Learned estimates of DFT results for materials that may not exist (not first-principles results):

ML-DFT-r2SCAN gives Ba7WI6N5 (I4122) a mean lattice thermal conductivity with one isotope of each element at 300 K by the Boltzmann equation in r2SCAN of 0.63 W/(m K).

ML-DFT-r2SCAN gives orthorhombic NiGa2O4 (Imma, No. 74) (T/K = 300) an isotopically pure lattice thermal conductivity of 37 W/(m K).